Crystal, Symmetry, Method, Total integrated IR intensity [km/mol]
Al2GeO5, Pnnm, ML-r2SCAN, 5618
C₈H₂₀Cl₂LaO₆, No. 2, ML-r2SCAN+rVV10 and HSE06, 13586
Sr₂NiTeO₆, No. 166, ML-r2SCAN+U and HSE06, 6384
barium plutonium ruthenium oxide Ba₁₂Pu₂RuO₁₈, No. 3, ML-r2SCAN and HSE06, 21659
GeSnF₄, No. 2, ML-r2SCAN+U and HSE06, 2424
AuInCr4S8, F-43m, ML-r2SCAN, 3696
KNaThF6, P-3, ML-r2SCAN, 2021
scandium palladium antimonide ScPdSb, No. 216, ML-r2SCAN, 526
MgMn6Ni3O16, I213, ML-r2SCAN+U and HSE06, 19579
Na2HfTcF10, Pccm, ML-r2SCAN+rVV10 and HSE06, 3619
YPO₂S₂, No. 161, ML-r2SCAN+rVV10 and r2SCAN, 4143
tricalcium silicate, No. 140, ML-r2SCAN, 5979
Sr2HoSbO6, P21/c, ML-r2SCAN, 7751
KRhO2, P21/m, ML-r2SCAN+U and HSE06, 1769
silver zinc gallium sulfide AgZn₂GaS₄, No. 121, ML-r2SCAN, 2277
SiSe, Cmc21, ML-r2SCAN+rVV10 and r2SCAN, 449